Sr6VGaSn6Se14 (P4) / ML-r2SCAN+SOC / spin-splitting coefficient α for conduction electrons: 0.2743 eV Å
SrY3Pd4Pt4 (P4/mmm) / ML-r²SCAN / elastic constant C13: 91 GPa
Ta2Be2Ag2BiAuS10 (Cmcm, #63), at 300 kelvin / ML-r2SCAN+rVV10 / median mean free path Λ of thermal energy carriers: 7.9 nm
Ta4V4Ge3O24 (C2, #5) / ML-r2SCAN+U and HSE06 / largest squared thickness coupling factor: 1.57 %
Sr2Al7CoCu7 (C2, #5) / ML-r²SCAN / localized surface plasmon resonance quality factor −ε_1/ε_2 at 633 nm: 0.27
Ni5Be2Te4 (P-3m1) / ML-r2SCAN+rVV10 / largest intraband plasma frequency: 4.11 eV
BiSeBr (C222) / ML-r2SCAN+rVV10 shifted to the HSE06 gap / index of refraction for c-polarized light (589 nm): 3.24
tetragonal ZnIn2Se4 (100)/orthorhombic SrTiO3 (100) junction / ML-r2SCAN+rVV10 / interface dipole barrier: -0.41 eV
CsAgCl2 (C2) / ML-r2SCAN+rVV10 / c-axis hole mass m_h,c: 1.70 m0
Rb3Ca2Cl2F5 (P-3m1) / ML-r2SCAN+SOC / r2SCAN band gap with spin-orbit coupling: 6.13 eV
Hf4Sc3Fe6Co2Pd3 (R3, #146) / ML-r²SCAN / elastic constant C13: 91 GPa
Na2SnW3O12 (P-1) / ML-r²SCAN / n-type DOS effective mass: 5.3 m0
La3Zn6Au (Cmcm) / ML-r²SCAN / dip position in the reflection spectrum: 574 nm
Ba3Te2O9 (P63/mmc, #194) / ML-r2SCAN+SOC / valence-band linear Rashba/Dresselhaus spin-splitting coefficient: 0.0000 eV Å
Ti3CoB (R-3m, #166) / ML-r²SCAN / B/G: 2.12
CuNiGeS4 (Imma, #74) / ML-r²SCAN / F_vib including zero-point energy at 100 K: 40.1 meV per atom